Learned estimates of DFT results for materials that may not exist (not first-principles results).

With ML-r2SCAN+rVV10, we obtain for Im-3m K(110) on Fm-3m TbAs(100) (remark: this method failed a lab check) a W_sep of 0.52 J m⁻². With ML-r2SCAN+rVV10, we obtain for W (100) (Pm-3n) deposited on CdAs₂O₆ (10-10) (P-31m) (remark: this method failed a lab check) a W_sep of 4.19 J m⁻². Calculations on PbSe (110) (Fm-3m) deposited on NbP (001) (I4₁md) with ML-r2SCAN+rVV10 (remark: this method failed a lab check) yield a W_sep of 2.58 J m⁻². With ML-r2SCAN+rVV10, we obtain for NaInSe₂ (11-20) (R-3m) deposited on SrWO₄ (101) (I4₁/a) (remark: this method failed a lab check) a W_sep of 0.62 J m⁻². With ML-r2SCAN+rVV10, we obtain for LiF (100) (Fm-3m) deposited on CdZnTe₂ (100) (P-4m2) [zincblende (110)] (remark: this method failed a lab check) a W_sep of 0.14 J m⁻². With ML-r2SCAN+rVV10, we obtain for Ba₄Sb₂O (001) (I4/mmm) deposited on In₂S₃ (001) (I4₁/amd) (remark: this method failed a lab check) a W_sep of 0.81 J m⁻². Calculations on PtTe (0001) (R-3m) deposited on TlInTe₂ (211) (I4/mcm) with ML-r2SCAN+rVV10 (remark: this method failed a lab check) yield a W_sep of 0.34 J m⁻². With ML-r2SCAN+rVV10, we obtain for Sc₃InN (110) (Pm-3m) deposited on Bi₂S₃ (100) (Pnma) (remark: this method failed a lab check) a W_sep of 2.32 J m⁻².